monoclinic Sr2NbN3 (C2/c), strontium-site vacancy, at the defect's most favorable μ limit by ML-r²SCAN with HSE06 band edges (remark: further charges may be stable) -> formation energy for EF in the middle of the band gap 2.52 eV
orthorhombic Cs2SiSb2 (Ibam), substitutional tellurium on the antimony site, at the defect's most favorable μ limit by ML-r²SCAN+rVV10 with HSE06 band edges (remark: further charges may be stable) -> formation energy for EF in the middle of the band gap 1.11 eV
tetragonal ordered Sn0.5Si0.5S2 (I-4), sulfur-site vacancy, at the defect's most favorable μ limit by ML-r²SCAN with HSE06 band edges (remark: further charges may be stable) -> formation energy for EF in the middle of the band gap 1.17 eV
triclinic CaGe2O5, substitutional selenium on the oxygen site, at the defect's most favorable μ limit by ML-r²SCAN with HSE06 band edges (remark: further charges may be stable) -> formation energy for EF in the middle of the band gap 2.41 eV
monoclinic ordered CuAlSe0.5S1.5 (C2), substitutional magnesium on the copper site, at the defect's most favorable μ limit by ML-r²SCAN with HSE06 band edges (remark: further charges may be stable) -> formation energy for EF in the middle of the band gap 0.82 eV
tetragonal CaCu2SnSe4 (I-42m), substitutional arsenic on the selenium site, at the defect's most favorable μ limit by ML-r²SCAN with HSE06 band edges (remark: further charges may be stable) -> formation energy for EF in the middle of the band gap 1.37 eV
tetragonal SrWO4 (I41/a), substitutional fluorine on the oxygen site, at the defect's most favorable μ limit by ML-r²SCAN with HSE06 band edges (remark: further charges may be stable) -> formation energy for EF in the middle of the band gap 0.62 eV
AlSnTaO6 (P21), Ta on Sn's site, in the growth that favours it most by ML-r²SCAN with HSE06 band edges (remark: further charges may be stable) -> formation energy for EF in the middle of the band gap -1.08 eV
triclinic ordered Ag2Te0.5Se2.5 (P1), silver on the tellurium site, at the defect's most favorable μ limit by ML-r²SCAN+rVV10 with HSE06 band edges (remark: further charges may be stable) -> formation energy for EF in the middle of the band gap 0.75 eV
Sr2TiO4 (I4/mmm), Al on Ti's site, in the growth that favours it most by ML-r²SCAN with HSE06 band edges (remark: further charges may be stable) -> formation energy for EF in the middle of the band gap -0.26 eV
monoclinic CsAgPSe3 (P21/c), substitutional yttrium on the silver site by an ML model of the study of a defect (r²SCAN+rVV10, against HSE06's band edges) (remark: further charges may be stable) -> defect formation energy for a midgap Fermi level, minimized over the allowed atomic chemical potentials 2.52 eV
monoclinic Ca3MoO6 (P21/c), substitutional fluorine on the oxygen site, at the defect's most favorable μ limit by ML-r²SCAN with HSE06 band edges (remark: further charges may be stable) -> formation energy for EF in the middle of the band gap -1.02 eV